ML-r2SCAN predicts that the (010) surface plane of zirconium mercury molybdenum oxide Zr2HgMoO7 [Pmmm] has an ionization potential of 5.48 eV.
ML-r2SCAN+rVV10 gives the NaH2PdO2F2(110) surface [I4/mcm] an ionization potential of 6.21 eV.
ML-r2SCAN predicts that the Ge9O3N10(11-20) surface [P6322] has an ionization potential of 6.06 eV.
ML-r2SCAN gives the CsOH(010) surface [Cmc21] an ionization potential of 3.77 eV.
ML-r2SCAN gives the (221) surface plane of zinc palladium platinum sulfide Zn5Pd2Pt3S15 [Cmc21] an ionization potential of 5.67 eV.
ML-r2SCAN predicts that the PbSe2O5(11-1) surface [C2/c] has an ionization potential of 6.09 eV.
ML-r2SCAN+D4 gives the As2Se2S(0001) surface [R-3m] an ionization potential of 5.43 eV.
ML-r2SCAN gives the (001) surface plane of lithium silver vanadium sulfide Li2AgVS4 [P-42m] an ionization potential of 4.91 eV.